Estimates, from a fitted model

# ML-estimated forbidden gap [electron volts]; ML-estimated highest phonon frequency [cm⁻¹]
Cl3FO4Sc4 = 5.72 674
Ge2PbS5Sr2Te2 = 1.80 405
Zn0.94Co0.06O = 3.32 579
Al1.97Ir0.03Te2Se (R-3m) = 2.00 414
Cd0.46Hg0.54Se = 0.70 190
Co0.15Ni0.85TiO3 (R-3) = 2.32 738
AgCuSe4Tm2 (Cmcm) = 1.80 208
Cu2Cr0.7In0.3GaS4 = 1.75 401
Fe4Gd2O12Sr3 = 2.16 683
InP0.9Bi0.1 (F-43m) = 0.90 326
Lu0.56Dy0.44AsO4 (I41/amd) = 5.58 916
N1.98O0.02 = 7.51 2465
Rb1.12Cs0.88MoS4 = 2.35 507
Eu0.01O2SSm1.99 = 4.42 440
Nd1.92Yb0.08NaOsO6 = 1.42 741
NaYTe2O6 = 3.88 766
Ge3Rb2Te8Zn (P212121) = 1.08 262
Bi2S4Zn (Fd-3m) = 1.21 313
Pb2.37Sn0.63O4 (Pbam) = 2.46 610
AgHgO0.25S0.75I = 2.06 499
Li2Nb2BaO7 = 3.38 840
BaO6SiSrTi = 3.29 952
BiO5PZn = 3.68 1100
AlH6C2SBr3 = 4.21 3022